Estimates for ideal, clean interfaces

Formula, Method, Remark, Work of separation W_sep [J m-2]
Co(0001) on MgAl2O4(001) (spinel structure), surrogate r2SCAN+rVV10, this method failed a lab check: a work of adhesion's change between two substrates, 0.99
FeSi (110)/hexagonal BN (0001) junction, surrogate r2SCAN+rVV10, -, 0.37
monoclinic MoO2 (100)/Ti3Ge (101) junction, surrogate r2SCAN+rVV10, -, 3.56
Ca4Bi2O (001)/K2PtCl4 (001) junction, surrogate r2SCAN+rVV10, -, 0.36